Surrogate-model predictions for known or invented materials (not calculations).

ML-HSE06 gives Cr substituting for Si in Cu2ZnSiS4 (copper zinc silicon sulfide) (No. 121) (remark: further charges may be stable) a (0/-1) CTL above the VBM of 1.08 eV. ML-r²SCAN+rVV10 gives Bi5CuTi11YK (No. 14) a modulus of rigidity of 27.3 GPa. ML-r2SCAN gives the neutral C vacancy in YGaSi2IrC2 (No. 1) (carbon chemical potential at its upper limit) a formation energy of 0.69 eV. ML-r2SCAN predicts that SrGaCH (P3m1) has a conduction-band effective mass of 0.34 m_e. an ML model of a dielectric-dependent hybrid + SOC gives the junction between NaNb0.25Sb0.75O3 and CaHf0.25Sn0.75O3, (001) orientation, at the in-plane lattice constant of SrZr0.5Sn0.5O3 (remark: this method failed a lab check) a conduction band offset of the second layer with respect to the first layer of 1.66 eV. ML-r2SCAN predicts that SnIn24Si23O72 (No. 149) has a predicted VBM–CBM gap of 2.81 eV. ML-r²SCAN+U predicts that double perovskite strontium copper tellurate (for T = 300 K) has a κ_lat without phonon-isotope scattering of 2.56 W/mK. ML-r²SCAN+U+rVV10 predicts that VLi2OF4 (No. 63) has a hole mass of 17.7 m_e.